Surrogate-model predictions

Formula	Theory	Remark	Work of separation [J/m²]
calcium(111) on molybdenum mononitride (10−11)	ML-estimated r2SCAN+rVV10	this method has passed no lab check, and failed one on pairs that react	2.7
Cmcm tantalum monoboride (001)/R-3m yttrium oxyfluoride (0001) junction	ML-estimated r2SCAN+rVV10	this method failed a lab check: work of separation	0.9
P4/mmm CuAu(001)/Pm-3m Ti3InN(111) junction	ML-estimated r2SCAN+rVV10	-	3.4
Cmc21 K2S3(010) on Fm-3m TmN(100)	ML-estimated r2SCAN+rVV10	-	0.6